ML-r²SCAN predicts that AgZnPS4 (space group Pca21) has a mean electron mass of 1.20 m_e.

ML-r²SCAN gives Cs3AuGe4 (space group Pmmn) a mean electron mass of 0.52 m_e.

ML-r2SCAN+rVV10 predicts that RbLiSn2Sb2Te6 (space group C2/c) has a mean electron mass of 0.250 m_e.

ML-r²SCAN gives CuZrTaS5 (space group Cmc2_1) a mean electron mass of 0.83 m_e.

ML-r2SCAN+rVV10 gives C12H8O3 (space group P-1) a mean electron mass of 5.9 m_e.

ML-r²SCAN gives H22C21SN10O8 (space group P-3m1) a mean electron mass of 8.3 m_e.

ML-r2SCAN+rVV10 gives C5H9NO3S (space group P1) a mean electron mass of 4.4 m_e.

ML-r2SCAN+rVV10 gives C13H17ClN2O3S (space group P-1) a mean electron mass of 8.5 m_e.

ML-r²SCAN gives FrK2RbMg2Sn2 (space group Amm2) a mean electron mass of 0.269 m_e.

ML-r2SCAN+rVV10 gives Cs7Ca2CdBr13 (space group P2_1) a mean electron mass of 0.56 m_e.

ML-r²SCAN gives Rb3NaSe2O8 (space group Fddd) a mean electron mass of 0.56 m_e.

ML-r2SCAN+U+rVV10 predicts that RbPbVBr6 (space group C2) has a mean electron mass of 12.3 m_e.

ML-r2SCAN, over all directions predicts that HgP (space group C2/m) has a mean electron mass of 0.217 m_e.

ML-r2SCAN+rVV10 gives FrCuMgSe2 (space group Cmme) a mean electron mass of 0.40 m_e.

ML-r²SCAN predicts that weberite-type Na2MgGaF7 has a mean electron mass of 0.59 m_e.

ML-r2SCAN+U gives MnV3(MoO4)6 (space group P1) a mean electron mass of 6.9 m_e.

ML-r2SCAN+rVV10, without spin-orbit coupling, over all directions predicts that Sr2Zn3Pb6S13 (space group P321) has a mean electron mass of 0.69 m_e.

ML-r2SCAN+rVV10 gives Cs2CuNiSnS4 (space group P4_2/mcm) a mean electron mass of 2.63 m_e.

ML-r2SCAN+rVV10 gives RbBiSiS4 (space group P2_1/c) a mean electron mass of 0.65 m_e.

ML-r²SCAN gives LiZn2AlS4 (space group P2_1/c) a mean electron mass of 0.29 m_e.

ML-HSE06 with spin-orbit coupling where it matters gives Tl14In3Te11I43 (space group P1) a mean electron mass of 1.60 m_e.

ML-r2SCAN+U predicts that Pb2Mo(AsO4)(As2O7) (space group P2_1/c) has a mean electron mass of 4.4 m_e.

ML-r2SCAN+rVV10 gives BaTa3Br4F25 (space group Pcca) a mean electron mass of 17.4 m_e.

ML-r²SCAN predicts that PdZrTeO6 (space group P-31c) has a mean electron mass of 4.8 m_e.